Within ML-DFT-r2SCAN, the (110) surface plane of triclinic Zr7TcO16 (#1) is found to have a r²SCAN adsorption energy of S of 0.02 eV.
Within an ML model of the study of adsorption in HSE06 (starting from r2SCAN's structures), the (100) surface plane of tetragonal calcium metasilicate (#88) is found to have a F adsorption energy (HSE06) of 0.39 eV.